{"compound": "hexagonal Si3N4(11-20) deposited on trigonal TiS2(0001)", "method": "ML-r²SCAN+rVV10 with HSE06 band edges", "valence-band offset (Si3N4 minus TiS2) [eV]": -1.30}
{"compound": "orthorhombic K2SO4(100) deposited on cubic Ar(111), coincidence cell 2", "method": "ML-r²SCAN+rVV10 with HSE06 band edges", "valence-band offset (K2SO4 minus Ar) [eV]": 4.54}